| Crystal | Theory | Remark | Ideal work of separation [J m⁻²] |
|---|---|---|---|
| Y2BiO2(103) on top of PbSe(100) | ML-r2SCAN+rVV10 | this method failed a lab check | 0.80 |
| Fm-3m Mg2Ge(111) on Fm-3m Rh(111) | ML-r2SCAN+rVV10 | this method failed a lab check | 2.56 |
| I4/mmm In(110) on Fm-3m VH2(110), fit 2 | ML-r2SCAN+rVV10 | this method failed a lab check | 1.61 |
| CdZnTe2(100) [zincblende (110)] on top of KErS2(10-14) | ML-r2SCAN+rVV10 | this method failed a lab check | 0.35 |
| HfN(100) on top of trigonal SiO2(10-10) | ML-r2SCAN+rVV10 | this method failed a lab check | 2.95 |
| Pbca PdSe2(001) on I-4 Ni3P(110) | ML-r2SCAN+rVV10 | this method failed a lab check | 1.15 |
| Cmmm Nb5B6(010) on I4/mmm Sr4As2O(001) | ML-r2SCAN+rVV10 | this method failed a lab check | 1.45 |
| InSb(100) on top of SrCaGe(100) | ML-r2SCAN+rVV10 | this method failed a lab check | 1.29 |
| TiSi(001) on top of rhombohedral CuAlO2(01-12) | ML-r2SCAN+rVV10 | this method failed a lab check | 1.32 |
| Pd(100) on top of tetragonal BaTiO3(110) | ML-r2SCAN+rVV10 | this method failed a lab check | 1.29 |
| R32 Ni3S2(10-11) on Pnma Cr3C2(001) | ML-r2SCAN+rVV10 | this method failed a lab check | 3.03 |
| Hf2N2S(0001) on top of ZnP2(001) | ML-r2SCAN+rVV10 | this method failed a lab check | 0.80 |
| Pnna GeAsSe(001) on Pnma PtSi(101) | ML-r2SCAN+rVV10 | this method failed a lab check | 0.90 |
| LaBi(100) on top of Cu2O(111) | ML-r2SCAN+rVV10 | this method failed a lab check | 1.61 |
| SmRh(110) on top of SrMg2N2(0001) | ML-r2SCAN+rVV10 | this method failed a lab check | 1.42 |
| NiGe(101) on top of Ta5Si3(110) | ML-r2SCAN+rVV10 | this method failed a lab check | 4.15 |